Estimates, from a fitted model

Table. ML-estimated band gap [electron volts].
SrCa<sub>2</sub>N<sub>2</sub> | 2.37
SbTe<sub>3.4</sub>S<sub>0.6</sub> | 0.48
BePd<sub>0.01</sub>Sn<sub>0.99</sub>P<sub>2</sub> [I-42d] | 1.59
CdBrF | 4.72
AgZn<sub>2</sub>Al<sub>0.9</sub>In<sub>0.1</sub>Te<sub>4</sub> | 1.89
Nb<sub>4</sub>Cu<sub>2</sub>Bi<sub>2</sub>O<sub>15</sub> | 2.05
K<sub>3</sub>NaCr<sub>1.85</sub>Bi<sub>0.15</sub>S<sub>8</sub> | 1.54
Ru0.05C0.95 | 2.78